However they are worded, all statements below give machine-learned estimates of the named method's results, not calculations or measurements. Some random noise has been added.

For the interfacial work of separation (both surfaces relaxed, impurity retained by the one that binds it more strongly) for the Ni (001)-on-TiO2-terminated SrTiO3 (001) interface carrying fluorine impurities at 6.6e14 cm⁻² (remark: this method failed a lab check: a work of adhesion's change between two substrates), the surrogate r²SCAN+rVV10 value is 1.15 J/m².
According to surrogate r²SCAN, the segregation energy per atom (most stable interface position minus a position inside the semiconductor) for manganese at an interstitial site at the Mo/Si (110) interface (remark: an idealized interface) equals about -2.2 eV.
When the Sb_Si substitutional defect where TaNi2 (relaxed from COD 1522278) meets Si (111) (remark: an idealized interface) is treated with surrogate r²SCAN, the segregation energy per atom (most stable interface position minus a position inside the semiconductor) is about -0.8 eV.
Q: What is the surrogate HSE interstitial trapping energy for the dopant-decorated vacancy Mg4V in silicon-I with one chlorine atom in an interstitial position attached (remark: all defects neutral)? A: 5.28 eV.
Going by surrogate r²SCAN, the bulk-to-interface segregation energy for an interstitial scandium atom at the Si (111) face beneath a layer of CoSi2 (remark: an idealized interface) should be about -0.9 eV.
For the E_bind for neutral pair from neutral constituents (energy released on pairing) of a copper interstitial adjacent to a chromium interstitial (Cu(i)–Cr(i)) in zinc blende cadmium telluride (F-43m, #216), surrogate HSE yields 0.77 eV.
Surrogate r²SCAN predicts the interface segregation energy for antimony at a site normally held by Ge at the plane of contact between ZrSi and Ge (001) (remark: an idealized interface) to be -1.20 eV.
For reference, the surrogate r²SCAN relaxed separation energy per unit area for Y (0001) on HfC (001) with 0.89 ML of phosphorus where the two meet (remark: not checked against measurements) is 1.5 J/m².
In this work, the binding energy (energy released when two neutral defects form a neutral pair) for an extra fluorine atom on the monolayer in the first coordination shell of the Na_W substitutional defect in 1L-WS2 at the surrogate HSE level is 1.3 eV.
Note on La on Ge's site next to interstitial Ag in diamond-cubic Ge (Fd-3m): complex binding energy (positive means attraction) for neutral defects with surrogate HSE is 2.4 eV.
